Estimates, from a fitted model

Columns: ML-estimated band gap [eV]; ML-estimated energy of formation [eV/atom]
W$_{0.6}$Sn$_{0.4}$S$_2$ (tungsten tin sulfide): 1.3 -0.58
Br$_6$Pb$_4$Se$_{0.6}$S$_{0.4}$ (Imm2): 2.6 -0.9
Nd2Mn3Pb3S12: 1.0 -1.1
SrPd2.9Zn0.1O4: 0.23 -1.3
BiNb$_3$(PO$_4$)$_6$: 3.5 -2.5
HfAl$_2$GeS$_6$ (Fdd2): 2.2 -1.2
GaSeLaO2: 2.4 -2.6
AlSnPSe: 1.2 -0.60
Cs2Hg2.82Mg0.18S4: 2.6 -0.76
K0.8Na0.2BrO3: 5.4 -0.75
CoH9C3Sb6: 1.3 0.10
OsSe$_{0.88}$S$_{1.12}$: 1.6 -0.46
Tl0.9Cs0.1GaTe2: 1.0 -0.46
Na$_2$Nb$_{3.25}$Ta$_{0.75}$Se$_4$O$_{19}$: 3.6 -2.0
Ru0.7Rh0.3S1.9: 1.1 -0.64
CaCeO$_3$ (calcium cerium oxide): 3.9 -3.6
CsAs$_3$Se$_2$O$_{12}$: 4.2 -1.3
Te$_{18}$H$_8$S$_{16.99}$Se$_{0.01}$Fe$_2$: 1.4 -0.07
Na$_6$GeMoS$_8$: 2.3 -1.1
Sr$_2$Tl$_2$SnS$_5$ (strontium thallium tin sulfide): 2.2 -1.2
Li$_2$CdBr$_4$ (lithium cadmium bromide): 4.6 -1.5
BaTbGdS4: 2.7 -2.4
Cs$_2$Si$_2$GeSe$_6$ (P2$_1$/c): 2.3 -0.9
Mg$_2$ScBrO$_3$: 5.3 -3.1